formula & symmetry & system & method & remark & result \\
\hline
BaPtSb$_{2}$ (101) & P4/nmm & - & ML-r2SCAN & - & work function Φ 4.09 eV \\
Ni10SnTe3 & P-3m1 & - & ML-r2SCAN & - & formation energy -0.09 eV per atom \\
ScInBi$_{2}$O$_{6}$ & Pnma & - & ML-r2SCAN & - & isotropic average of the lattice thermal conductivity tensor at 300 K without isotopic disorder (phonon Boltzmann equation, r2SCAN meta-GGA) 2.67 W/m·K \\
BaSi$_{2}$Se$_{5}$ & Pnma & Fe dopant on a Si site (Fe$_{Si}$) & ML-r²SCAN with HSE06 band edges & further charges may be stable & (0/+1) CTL above the VBM 0.34 eV \\
Ba$_{2}$SrMoO$_{6}$ & Fm$\bar{3}$m & interstitial O (O$_{i}$) diffusion, path: the easiest & ML-r²SCAN+U on a learned potential's paths & - & E$_{mig}$ 0.72 eV \\
elemental manganese (Mn) & P4$_{1}$32 & Sn at infinite dilution & ML-r2SCAN & - & E$_{sol}$ relative to the pure solute element -0.06 eV \\
FeZrC2 & Pmm2 & neutral C vacancy, C-rich & ML-r2SCAN & - & E$_{f}$ 0.54 eV \\
N$_{5}$H$_{11}$KF$_{8}$S & P2$_{1}$ & - & ML-r²SCAN+rVV10 & - & K$_{0}$ 20.0 GPa \\
elemental selenium (Se) & P3$_{1}$21 & N substitutional (N$_{Se}$) & ML-r²SCAN+rVV10 with HSE06 band edges & further charges may be stable & (-1/0) CTL above the VBM 0.61 eV \\
TiH$_{2}$(112) [I4/mmm] on top of Tm$_{2}$O$_{2}$S(0001) [P$\bar{3}$m1] & - & - & ML-r²SCAN+rVV10 with HSE06 band edges & this method failed a lab check; 4f levels left out & n-type barrier height 0.91 eV \\
amorphous Si$_{0.77}$Ca$_{0.23}$O$_{1.77}$ & - & - & ML-r²SCAN+rVV10 & a learned potential made the glass & density (d) 2.49 g/cm³ \\
Zn3TeSe2O4 & P21 & (30-2) surface, from the bulk band edges & ML-HSE06 & - & IP 6.40 eV \\
ScCu$_{2}$Ga/Ga$_{2}$AsP(001) stack & - & - & ML-r²SCAN with HSE06 band edges & this method failed a lab check & n-type barrier height 0.74 eV \\
BeSi3As2 & P-4m2 & interstitial H & an ML model of the study of a defect (r²SCAN, against HSE06's band edges) & further charges may be stable & energy of formation of the defect with the Fermi energy at the gap centre, in the growth limit that favours it 1.87 eV \\
Y$_{2}$ZrGa$_{4}$Cu$_{12}$Pd$_{3}$ & P$\bar{4}$m2 & - & ML-r2SCAN & - & formation energy -0.33 eV per atom \\
amorphous As28Si15Se57 & - & - & ML-r²SCAN+rVV10 & a learned potential made the glass & E-modulus 13.7 GPa \\